Approximate values from a learned model (not calculations):

With ML-DFT-r2SCAN, we obtain for InAlAs2(001) contacted by Zr3Au an interface energy of -0.36 J/m².
With ML-DFT-r2SCAN, we obtain for a single lanthanum impurity atom in bcc columbium a heat of solution from its element of 2.02 eV.